Estimated by a model fitted to DFT

crystal; symmetry; case; method; remark; result
wurtzite zinc oxide; -; phosphorus-silver pair (P_O–Ag_Zn); estimated HSE06; shallow levels aren't counted; E(+2/0) - E_VBM 1.15 eV
3C-silicon carbide; -; diffusion of silicon-site iron via silicon vacancies, doubly positive; ML-HSE06; -; migration barrier 6.66 eV
romarchite (tin monoxide); -; titanium-silicon pair (Ti_Sn–Si_Sn); ML-estimated HSE06; -; Eb (neutral pair from neutral constituents, positive means attraction) 0 eV
rhombohedral LaAlO3; R-3c; Be on La's site next to Cu on Al's site; ML-HSE06; -; Eb (Be_La⁰ + Cu_Al⁰ -> (Be_La–Cu_Al)⁰, positive means attraction) 0.86 eV
wurtzite GaN; P63mc; Y on Ga's site next to a vacancy of Ga; ML-HSE06; shallow levels aren't counted; E(-1/-2) - E_VBM 1.8 eV
α-quartz silica; P3_221, no. 154; iron-fluorine pair (Fe_i–F_i); ML-HSE06; shallow levels aren't counted; E(+1/0) - E_VBM 2.81 eV
cubic gallium arsenide; -; nickel-tellurium pair (Ni_i–Te_As); estimated HSE06; -; Eb (Te_As⁺¹ + Ni_i⁰ -> (Te_As–Ni_i)⁺¹, positive means attraction) 0.05 eV
zincblende aluminum arsenide; F-43m, no. 216; oxygen-magnesium pair (O_As–Mg_Al); ML-HSE06; shallow levels aren't counted; acceptor ionization energy (0/-1) 1.74 eV
monoclinic hafnium oxide; -; lutetium-cadmium pair (Lu_Hf–Cd_Hf); ML-predicted HSE06; shallow levels aren't counted; E(-1/-3) - E_VBM 1.53 eV
rocksalt magnesium oxide; -; copper-lithium pair (Cu_i–Li_Mg); ML-estimated HSE06; shallow levels aren't counted; E_CBM - E(+2/+1) 5.95 eV
diamond-cubic carbon; -; antimony diffusing interstitially, singly negative; surrogate r2SCAN; -; migration barrier 5.82 eV
ordered Hf0.5Zr0.5O2; Pc, no. 7; tantalum-indium pair (Ta_Zr–In_Hf), an ordered alloy; surrogate HSE06; shallow levels aren't counted; E(+1/0) - E_VBM 0.49 eV